KMgF3(110) (Pm-3m)/BiOBr(001) (P4/nmm) by ML-r2SCAN+rVV10 with HSE06 band edges => valence-band edge of KMgF3 above that of BiOBr -2.64 eV